Estimated by a model fitted to DFT

crystal  theory  remark  work of separation [J/m²]
Im-3m Li(100) on P4/nbm BaAl2Te4(100)  ML-r2SCAN+rVV10  this method failed a lab check: work of separation  0.58
C2/m Ni3Sn4(001) on Im-3m Cr(110)  ML-r2SCAN+rVV10  -  3.26
Ir₂P(100)/Zn₂SnO₄(010) [spinel (110)] interface  ML-r2SCAN+rVV10  this method failed a lab check: work of separation  2.76
Re(0001)/NaF(001) stack  ML-r2SCAN+rVV10  this method failed a lab check: a work of adhesion's change between two substrates  0.41
I-42m Cu2CdSnTe4(001) on Pm-3m Na3OCl(100)  ML-r2SCAN+rVV10  -  0.84
TiSi₂(010) (Fddd)/Pd(111) interface  ML-r2SCAN+rVV10  -  4.48
Nb₄O₅(101)/Ag₂BaSnS₄(010) interface  ML-r2SCAN+rVV10  this method failed a lab check: work of separation  1.92
Ta(110)/Bi₂Te₂S(0001) interface  ML-r2SCAN+rVV10  this method failed a lab check: work of separation  2.22
LiZnP(110)/VFeSb(100) interface  ML-r2SCAN+rVV10  -  1.59
HfH₂(112)/Pd₅B₂(100) interface  ML-r2SCAN+rVV10  -  3.64
Fdd2 Y3Ge5(001) on Pm-3m SrZrO3(100)  ML-r2SCAN+rVV10  this method failed a lab check: work of separation  1.18
Fm-3m Pt(100) on Fm-3m KI(100)  ML-r2SCAN+rVV10  this method failed a lab check: work of separation  0.79
PdAs₂(111)/AlPO₄(0001) interface  ML-r2SCAN+rVV10  this method failed a lab check: work of separation  1.06
Ti₅Se₄(100)/RbH(110) interface  ML-r2SCAN+rVV10  this method failed a lab check: work of separation  0.42
BaF₂(110)/InAs(100) interface  ML-r2SCAN+rVV10  -  0.6
C2 Ni5Ge3(100) on Imma BaAg2(011)  ML-r2SCAN+rVV10  -  1.98